At the ML-r2SCAN+rVV10 shifted to the HSE06 gap level, tetragonal ZnK₂CsBr₅ (I4/mcm) shows a refractive index at 589 nm of 1.77. At the ML-r2SCAN+rVV10 level, orthorhombic CuZr₅ScTe₂ (Amm2) shows an average acoustic velocity of 3.20 km s⁻¹. According to ML-r2SCAN+rVV10, a HfRu(111) [Pm-3m]/LiAlGe(110) [F-43m] stack has a smallest cross-interface atomic separation of 2.45 angstrom. At the ML-r2SCAN+U level, monoclinic AuLa₄O₇ (C2/m) shows an unscreened free-electron (Drude) plasma energy of 2.55 eV.